Surrogate-model predictions

ML-r²SCAN+rVV10 gives NbGa3(101) on top of Ir4Si5(100) a work of separation of 3.02 J/m².

ML-r²SCAN+rVV10 gives tetragonal BaTiO3(100) on top of KSnAs(10-10) a work of separation of 1 J/m².

ML-r²SCAN+rVV10 gives LaNi2(100) on top of VB(010) a work of separation of 4.02 J/m².

ML-r²SCAN+rVV10 predicts that Zr3Te(100) on top of TaN(10-10) (P-6m2) has a work of separation of 2.61 J/m².

ML-r²SCAN+rVV10 gives Fm-3m Co2MnGa(110) on Fd-3m LaRh2(110) a work of separation of 3.62 J/m².

ML-r²SCAN+rVV10 predicts that Ti3AlC(100) on top of PdCoO2(01-12) has a work of separation of 3.56 J/m².

ML-r²SCAN+rVV10 gives PdCoO2(0001) on top of TiSi(210) a work of separation of 4.78 J/m².

ML-r²SCAN+rVV10 predicts that Mg2Si(110) on top of MgRh2O4(110) has a work of separation of 3.71 J/m².